Machine-learning estimates, not calculations

| Crystal | Method | Work of separation [J/m²] |
|---|---|---|
| cubic BaNbO$_{3}$(100)/cubic ZrN(100) interface | ML-predicted r2SCAN+rVV10 | 1.68 |
| Cmcm ZrSi2(021) on I4/mmm SrGa4(101) | ML-predicted r2SCAN+rVV10 | 1.79 |